Estimated by a model fitted to DFT

tetragonal BaNb₄O₆(100)/kesterite Cu₂ZnGeTe₄(001) interface / surrogate r2SCAN+rVV10 (remark: this method failed a lab check: work of separation) / work of separation 1.88 J m-2
cubic LaS(100)/tetragonal TiAlN₂(001) [rock salt (100)] interface / surrogate r2SCAN+rVV10 / work of separation 1.03 J m-2